The numbers that follow are not calculations or measurements: all are machine-learned estimates of what the specified method would give. Some random noise has been added.

This section concerns Nb on the Ge sublattice next to the Ca-on-Ge substitution in SiGe (F-43m), whose defect binding energy (pair and separate parts all uncharged, positive means bound) in surrogate HSE06 is about 1.9 eV.
In the surrogate r2SCAN description of a layer of Ni(111) on a substrate of Si3N4(0001) (α-silicon nitride structure) with 5.8e14 atoms/cm² of N sandwiched between them (remark: not checked against measurements), the relaxed work of adhesion is about 1.3 J/m².
Based on surrogate HSE06, the interstitial trapping energy (energy before capture minus energy after, neutral charge states throughout) for one Pt atom in an interstitial position held at the Se3V cluster in Ge is estimated at 1.5 eV.
According to surrogate r2SCAN, the best-site segregation energy for Li at an interstitial site at the NbGe2/Si(001) interface (remark: an idealized interface) equals -0.5 eV.
As for one Pd atom in place of a host Ge atom and one Sc atom in place of a host Si atom on neighbouring sites in SiGe, the complex binding energy (sum of the two neutral formation energies minus that of the neutral pair) with surrogate HSE06 comes out at 1.54 eV.
The surrogate HSE06 number for the pair stabilization energy (energy saved by combining two neutral defects into a neutral complex) of the first-neighbour pair formed by P at a site normally held by Ge and Al at an interstitial site in SiGe (F-43m) is 0.59 eV.
The entry for the complex formed when the S_i defect joins a vacancy whose nearest neighbours include three Mg in germanium (remark: all defects neutral) records the surrogate HSE06 stepwise interstitial binding energy as 4.9 eV.
If you need the relaxed separation work (lower of the values for leaving the impurity on the film or on the substrate) for Hf(0001) on baddeleyite-type HfO2(111) with C at a coverage of 1 ML where the two meet (remark: this method failed a lab check: a work of adhesion's change between two substrates), surrogate r2SCAN+rVV10 gives 0.61 J/m2.
Q: What is the surrogate r2SCAN dopant segregation energy (best interface site relative to the semiconductor interior, negative if the interface is preferred) for an interstitial Pt atom sitting between the MoN (rock salt) film and the Si(001) surface (remark: an idealized interface)? A: -0.7 eV.
